SmYCuGe2 (P4_332) | ML-r2SCAN | plasma frequency 2.39 eV
LaMg3Co8 (R3m) | ML-r2SCAN | plasma frequency 3.59 eV